Estimated by a model fitted to DFT

Within ML-predicted HSE, As on Ga's site next to Ti on Ga's site in zinc-blende GaAs [F-43m] is found to have a pairing energy for (As<sub>Ga</sub>–Ti<sub>Ga</sub>) (q = 0) from As<sub>Ga</sub> (q = 0) + Ti<sub>Ga</sub> (q = 0) (positive if bound) of 0.21 eV.
Within ML-predicted HSE, the Si<sub>C</sub>-Lu<sub>C</sub> associate in 4H-SiC is found to have a pairing energy for Fermi energy at the valence band edge (positive if bound) of 0.62 eV.
Within ML-HSE, the N<sub>O</sub>-As<sub>Hf</sub> associate in ferroelectric orthorhombic HfO<sub>2</sub> is found to have a pairing energy for Fermi energy at the conduction band edge (positive if bound) of 0.07 eV.
The In<sub>Zr</sub>-Ba<sub>Zr</sub> associate in baddeleyite (ZrO<sub>2</sub>) was studied in estimated HSE (remark: shallow levels aren't counted), where its (0/-1) level relative to the valence band maximum equals 0.83 eV.
The O<sub>P</sub>-Cu<sub>In</sub> associate in zinc-blende InP [F-43m] was studied in surrogate HSE, where its pairing energy for (Cu<sub>In</sub>–O<sub>P</sub>) (q = 0) from Cu<sub>In</sub> (q = -1) + O<sub>P</sub> (q = +1) (positive if bound) equals 0.87 eV.
Within surrogate HSE, the F<sub>i</sub>-C<sub>Ga</sub> associate in alpha-GaN is found to have a pairing energy for (C<sub>Ga</sub>–F<sub>i</sub>) (q = +1) from C<sub>Ga</sub> (q = +1) + F<sub>i</sub> (q = 0) (positive if bound) of 1.74 eV.
The La<sub>Zr</sub>-C<sub>Hf</sub> associate in ordered Hf<sub>0.5</sub>Zr<sub>0.5</sub>O<sub>2</sub> [Pc] (atomically ordered alloy) was studied in ML-HSE, where its pairing energy for (C<sub>Hf</sub>–La<sub>Zr</sub>) (q = +1) from C<sub>Hf</sub> (q = +1) + La<sub>Zr</sub> (q = 0) (positive if bound) equals 1.31 eV.
The Na<sub>i</sub>-H<sub>i</sub> associate in alpha-quartz SiO<sub>2</sub> was studied in ML-estimated HSE, where its pairing energy for Fermi energy at mid-gap (positive if bound) equals -0.71 eV.
The Si<sub>Be</sub>-Ga<sub>Be</sub> associate in bromellite (BeO) was studied in estimated HSE, where its pairing energy for Fermi energy at the conduction band edge (positive if bound) equals -0.99 eV.
Within ML-r²SCAN, As migration by the vacancy mechanism in Al [Fm-3m] (fcc, on Al's site, paired with a vacancy of Al) is found to have a migration barrier of 0.81 eV.
Within ML-estimated HSE, Be on B's site next to interstitial O in BN [F-43m] is found to have a pairing energy for Fermi energy at mid-gap (positive if bound) of 0.42 eV.
Vanadium migration by the interstitial mechanism in SiGe [F-43m] (ordered zinc-blende, charge +1) was studied in ML-predicted r²SCAN, where its migration barrier equals 1.11 eV.